{"formula": "CoYSi2", "sg": "Cmcm, #63", "xc": "ML-r²SCAN", "intraband plasma frequency [eV]": 4.76}
{"formula": "Fe8Nb4Y", "sg": "I4/mmm, #139", "xc": "ML-r²SCAN", "intraband plasma frequency [eV]": 2.50}
{"formula": "AuY2In3Ir3", "sg": "Amm2", "xc": "ML-r²SCAN", "intraband plasma frequency [eV]": 3.61}
{"formula": "Au9Nb2Ti15Sc", "sg": "C2, #5", "xc": "ML-r²SCAN", "intraband plasma frequency [eV]": 1.81}
{"formula": "Au3Sn2Ca3Sr3Ba4", "sg": "C2/m, #12", "xc": "ML-r²SCAN", "intraband plasma frequency [eV]": 1.52}
{"formula": "Rh7NiGa24La32", "sg": "Pmm2, #25", "xc": "ML-r²SCAN", "intraband plasma frequency [eV]": 1.57}
{"formula": "Sn2Sc3Y2", "sg": "C2/m, #12", "xc": "ML-r²SCAN", "intraband plasma frequency [eV]": 1.65}
{"formula": "Sn2In2Sr", "sg": "R-3m, #166", "xc": "ML-r²SCAN", "intraband plasma frequency [eV]": 2.12}
{"formula": "Rh7IrNb3Zr", "sg": "P-4m2, #115", "xc": "ML-r²SCAN", "intraband plasma frequency [eV]": 4.13}
{"formula": "AlCu3La2", "sg": "P6_3/mmc, #194", "xc": "ML-r²SCAN", "intraband plasma frequency [eV]": 3.29}
{"formula": "Nb5Mg2La28Si6", "sg": "P4/mmm, #123", "xc": "ML-r²SCAN", "intraband plasma frequency [eV]": 1.86}
{"formula": "MnInBaS4", "sg": "Cmcm, #63", "xc": "ML-r²SCAN", "intraband plasma frequency [eV]": 1.30}
{"formula": "Ni2CaAsN", "sg": "Cmcm, #63", "xc": "ML-r²SCAN", "intraband plasma frequency [eV]": 3.12}
{"formula": "Sc4Co3Ga", "sg": "P4/mmm", "xc": "ML-r²SCAN", "intraband plasma frequency [eV]": 3.73}
{"formula": "CuMg3", "sg": "Pnma, #62", "xc": "ML-r²SCAN", "intraband plasma frequency [eV]": 5.38}
{"formula": "Sn4Fe3Y2", "sg": "P2_1/c, #14", "xc": "ML-r²SCAN", "intraband plasma frequency [eV]": 1.87}
{"formula": "V6ZrNi2", "sg": "C2/m, #12", "xc": "ML-r²SCAN", "intraband plasma frequency [eV]": 2.47}
{"formula": "Ag2ZrMg", "sg": "Fm-3m, #225", "xc": "ML-r²SCAN", "intraband plasma frequency [eV]": 4.25}
{"formula": "Co4MnTa2S8", "sg": "P2_1/c, #14", "xc": "ML-r2SCAN+rVV10", "intraband plasma frequency [eV]": 0.72}
{"formula": "Pt9Sn2Ge", "sg": "P4/mmm", "xc": "ML-r²SCAN", "intraband plasma frequency [eV]": 1.99}
{"formula": "Au3In13Zn4EuLa2", "sg": "I4/m, #87", "xc": "ML-r²SCAN", "intraband plasma frequency [eV]": 3.41}
{"formula": "ScZr2Al", "sg": "P4/mmm", "xc": "ML-r²SCAN", "intraband plasma frequency [eV]": 3.31}
{"formula": "CoYLa3", "sg": "Pma2, #28", "xc": "ML-r²SCAN", "intraband plasma frequency [eV]": 2.01}
{"formula": "AgSr2Si3", "sg": "Fddd, #70", "xc": "ML-r²SCAN", "intraband plasma frequency [eV]": 1.20}